# Approximate values from a learned model for possibly hypothetical materials (not calculations)

film of P-3m1 BaMg2Bi2(0001) on P-62m SrP(10-10) / ML-r2SCAN+rVV10 with HSE06 band edges / valence-band edge of BaMg2Bi2 above that of SrP: 0.45 eV
CuInS4Sc2(010) surface (space group Cmcm) / an ML model of the study of adsorption in HSE06 (starting from r2SCAN+rVV10's structures) / HSE06 ΔE_ads(H): 0.99 eV